- Ir₄Zn₂SnGe (P4/mmm): ML-r²SCAN cohesive energy with spin-orbit coupling 4.6 eV/atom
- BaCa₃Cu₂ (C2/m): ML-r²SCAN reflectance (450 nm) 51 %
- Ag₂Cr₅ (C2/m): ML-r²SCAN mean sound speed 3.1 km/s
- Rb4Sr4Ca2SeS7 (P212121): ML-r2SCAN with spin–orbit coupling valence spin splitting 0.0 meV